Surrogate-model predictions for known or invented materials (not simulated directly)

We ran an ML model of the study of a defect (r2SCAN, against HSE06's band edges) on Al on Mg's site in MgSn2O5 (Cmcm) (remark: further charges may be stable) and found that its defect formation energy (DFE) with E$_{F}$ at the center of the band gap, under defect-favoring growth conditions is -0.7 eV.
We ran ML-r²SCAN on Mg$_{17}$Al$_{11}$O (Cm) and found that its B$_{0}$ is 55 GPa.
We ran ML-r²SCAN on Ra3SeO4Cl2 (Amm2) and found that its enthalpy of formation is -2.5 eV per atom.
We ran ML-r²SCAN on YNi$_{3}$Pt$_{2}$ (P6/mmm) and found that its predicted band-gap energy is 0.0 eV.